Values estimated by a neural network for materials that may not exist (not calculations):

ML-r²SCAN+rVV10 predicts that 41.8Al2O3·32.6ZrO2·25.5SrO glass (remark: a learned potential made the glass) has a mean bond distance of 2.078 Å. ML-r²SCAN+rVV10 predicts that 47ZrO2·44SiO2·9TeO2 glass (remark: a learned potential made the glass) has a mean bond distance of 1.928 Å. ML-r²SCAN+rVV10 gives In20Sb15Se65 glass (remark: a learned potential made the glass) a mean bond distance of 2.670 Å. ML-r²SCAN+rVV10 predicts that amorphous Y54Fe46 oxide (remark: a learned potential made the glass) has a mean bond distance of 2.205 Å. ML-r²SCAN+rVV10 gives amorphous Si64La19Co10Al7 oxynitride with 41% N (remark: a learned potential made the glass) a mean bond distance of 1.992 Å. ML-r²SCAN+rVV10 predicts that Ge27As39S34 glass (remark: a learned potential made the glass) has a mean bond distance of 2.377 Å. ML-r²SCAN+rVV10 gives amorphous Ge28Ga36Sb9Te27 (remark: a learned potential made the glass) a mean bond distance of 2.597 Å. ML-r²SCAN+rVV10 gives 55.2B2O3·17.2Bi2O3·27.6CaO glass (remark: a learned potential made the glass) a mean bond distance of 1.906 Å. ML-r²SCAN+rVV10 predicts that Si0.79Y0.21O0.6N0.863 glass (remark: a learned potential made the glass) has a mean bond distance of 1.907 Å. ML-r2SCAN meta-GGA predicts that Fe73Nb12B15 glass (remark: a learned potential made the glass) has a mean bond distance of 2.555 Å. ML-r²SCAN+rVV10 predicts that 48.1Ta2O5·34.1TiO2·17.8ZnO glass (remark: a learned potential made the glass) has a mean bond distance of 1.958 Å. ML-r²SCAN+rVV10 predicts that amorphous Sr38Te47Se15 (remark: a learned potential made the glass) has a mean bond distance of 2.796 Å.